Neural-network predictions for materials that may not exist (not simulated directly)

With ML-r²SCAN+rVV10 shifted to the HSE06 gap, we obtain for LiZn2ScSe4 (Cm) a RI at 589 nm of 2.65.

Calculations on Al (001) on an InTaO4 (−111) (wolframite structure) substrate with ML-r²SCAN+rVV10 (remark: this method failed a lab check) yield a W_adh (upper limit 2 × metal surface energy) of 1.53 J m⁻².

Calculations on Ca2AlIrO6 (C2/m) with ML-DFT-r2SCAN yield an elastic constant C11 of 315 GPa.

With ML-r²SCAN with spin–orbit coupling, we obtain for Zn2Sn3O8 (P4332) a magnitude of the valence-band spin splitting of 0.01 meV.

With ML-DFT-r2SCAN, we obtain for K2AmTe3O12 (R-3m) a c-axis hole mass mh,c of 7.4 m0.

With ML-DFT-r2SCAN, we obtain for Ca2Nb4Mo3As9Pt12 (P4/mmm) a mass per unit volume of 11.8 g/cm^3.

Calculations on Ca6Mn3SiO14 (I4/mmm) with ML-DFT-HSE06 yield a reflectance in the transparent region below the gap of 0.146.

With ML-DFT-r2SCAN, we obtain for Sc3Ni8Ge (R3m) an elastic constant C11 of 251 GPa.